Compound & Symmetry & Method & Plasma frequency [eV] \\
\hline
Al3 Ni1 P1 & No. 221 & ML-r2SCAN meta-GGA & 4.36 \\
Sr3Ga3Si & P-421m & ML-r2SCAN meta-GGA & 2.33 \\